Estimates, from a fitted model

# ML-estimated heat conductivity [W/mK]; ML-estimated incompressibility [gigapascals]; ML-estimated volume per atom [Å^3]; ML-estimated Debye temperature [kelvin]; ML-estimated formation enthalpy [eV per atom]
Zr0.22Ta0.78B2 71, 300, 9.1, 690, -0.76
C0.2Ir0.8 48.2, 360, 12.7, 380, 0.01
S1 Sb1 Ta1 7.0, 110, 21, 280, -0.67
F13 H1 Mo1 Sb2 0.80, 15, 14.8, 200, -2.28
Bi1 K1 Te2 0.78, 28, 36, 170, -0.61
Al32 Ir6 S21 6.9, 90, 17.9, 390, -0.93
Nb2 Pd1 Se6 5.5, 47, 21, 200, -0.75
Ca4GdAl3O10 2.09, 120, 13.0, 540, -3.48